Mo6HgCd2S14O7 in P3, at T = 300 K | ML-r2SCAN | lattice thermal conductivity (c) 0.58 W/(m K)